Q: What does ML-HSE06 give for a (130)-oriented disilver selenide surface (Cmcm, No. 63) (from the bulk band edges)?
A: The ionization potential is 5.68 eV.

Task: estimate the ML-r²SCAN result for Ti11Hf31Bi2O88 (P1, No. 1).
Answer: mean electron effective mass 7.8 electron masses

Q: What does ML-r²SCAN give for TiRe on InP(110)?
A: The interface energy is 0.05 J/m².

Task: estimate the ML-r2SCAN+rVV10 result for amorphous Si52Al31Y17 oxynitride with 13% N (remark: a learned potential made the glass).
Answer: formation energy -2.92 eV/atom

Task: estimate the ML-r²SCAN result for zirconium dissolved at low concentration in body-centered tetragonal indium metal.
Answer: heat of solution from its element -0.50 eV

Task: estimate the ML-r2SCAN+rVV10 result for P-421c Pd4S(110) on Cmcm LaRh(010) (remark: this method failed a lab check).
Answer: work of separation 3.17 J/m²

Task: estimate the ML-r2SCAN+rVV10 result for K3OI(110) (Pm-3m) on ZnGeAs2(110) (I-42d) (remark: this method failed a lab check).
Answer: work of separation 0.38 J/m²

Q: What does ML-r2SCAN, quasi-harmonic to first order give for SnRh3 (Pmmn, No. 59)?
A: The mean linear thermal expansion at 300 K by r2SCAN is 10.4 10⁻⁶/K.

Q: What does ML-r2SCAN+rVV10 give for P-6m2 WN(0001) on Pnma IrSi(010) (remark: this method failed a lab check)?
A: The work of separation is 5.30 J/m².

Task: estimate the ML model of a learned potential result for germanium lanthanum oxynitride glass (La/(Ge+La) = 0.24, N/(N+O) = 0.2).
Answer: density 4.58 g/cm³

Q: What does ML-r2SCAN+rVV10 with HSE06 band edges give for Pnma NiSi(001) on Pnma InSbS3(001) (remark: this method failed a lab check)?
A: The electron barrier is 0.39 eV.

Q: What does ML-HSE06 give for Cu3AlLa4Ba2O12 (P2_1, No. 4)?
A: The predicted band gap is 2.18 eV.